All results below come from a machine-learned surrogate that estimates what the named method would give; none is a calculation or measurement. Some random noise has been added.

For Se on the Ge sublattice paired with Cd occupying one Ge site at nearest-neighbour distance in SiGe (F-43m), the pair dissociation energy (energy needed to split the neutral pair into isolated neutral defects) at the ML-HSE06 level of theory is about 1.5 eV.
The ML-HSE06 result for the binding energy (energy released when two neutral defects form a neutral pair) of substitutional Se on the Ge site next to Nb on the Ge sublattice in SiGe, ordered as zinc blende (the real alloy is random) is 0.9 eV.
When a single Ru interstitial attached to the dopant-decorated vacancy N3V in Si (Fd-3m) (remark: all defects neutral) is treated with ML-HSE06, the incremental interstitial binding energy is 2.0 eV.
For reference, the ML-HSE06 neutral binding energy (referenced to the two isolated neutral defects, positive if pairing is favoured) for an extra Cu atom between lattice sites as a nearest neighbour of Ta on the Ge sublattice in SiGe, ordered as zinc blende (the real alloy is random) is 0.8 eV.
For the incremental binding energy (separate cluster and interstitial minus the combined complex, all neutral) for germanium containing interstitial Ru attached to a vacancy whose nearest neighbours include three Te, the ML-HSE06 value is 1.44 eV.
The short answer is that the ML-HSE06 association energy (energy released on pairing, with all species neutral) for a complex of substitutional Te and one W atom in an interstitial position at nearest-neighbour separation in Si (Fd-3m) is 0.7 eV.
The ML-HSE06 data give the binding energy (cost of moving the two defects far apart, all species neutral) for Sb at a site normally held by Ge and a substitutional Br atom side by side in Ge as about 1.4 eV.
For the nearest-neighbour pair of Sr at a site normally held by Si and interstitial Li in SiGe, ordered as zinc blende (the real alloy is random), we find the ML-HSE06 neutral binding energy (referenced to the two isolated neutral defects, positive if pairing is favoured) to be 1.8 eV.
In ML-HSE06, the defect-pair binding energy (all species neutral, positive for attraction) associated with a pair of adjacent defects in germanium comprising the B-on-Ge substitution and an interstitial Ru atom is about 1.0 eV.
Estimated binding energy (energy released when two neutral defects form a neutral pair) for the nearest-neighbour pair of Au on the Si sublattice and an extra vanadium atom between lattice sites in SiGe (ML-HSE06): 1.53 eV.
Our ML-HSE06 estimate of the defect-pair binding energy for a complex of the Ta interstitial and substitutional La on the Ge site at nearest-neighbour separation in germanium (remark: all defects neutral) is about 2.12 eV.
At the ML-HSE06 level, the binding energy (drop in energy from two distant neutral defects to one neutral pair) for the 1NN complex of the P-on-Si substitution with substitutional Fe on the Ge site in SiGe, ordered as zinc blende (the real alloy is random) is 1.9 eV.
The ML-HSE06 defect-defect binding energy for Li on the Si sublattice as a nearest neighbour of a substitutional Be atom in silicon (remark: all defects neutral) is about 1.7 eV.
The ML-HSE06 number for the total binding energy of a vacancy decorated with one N and two C on adjacent substitutional sites in Ge (remark: all defects neutral) is about 2.03 eV.
Within ML-HSE06, the defect-defect binding energy for an interstitial Co atom and Cr at an interstitial site side by side in Si (Fd-3m) (remark: all defects neutral) comes to about 1.30 eV.
Entry for the 1NN complex of an extra Mn atom between lattice sites with Hf on a host lattice site in silicon: ML-HSE06 pair binding strength (energy by which the neutral pair lies below its separate neutral constituents) = 1.73 eV.
For the pair binding energy for a single Pt atom replacing Ge and the Co interstitial on neighbouring sites in SiGe, ordered as zinc blende (the real alloy is random) (remark: all defects neutral), the ML-HSE06 value is 1.60 eV.
ML-HSE06 puts the binding energy (neutral pair relative to its separate neutral parts, positive if bound) for the 1NN complex of a single Mn atom replacing Ge with Hf occupying one Ge site in Ge (Fd-3m) at 1.0 eV.
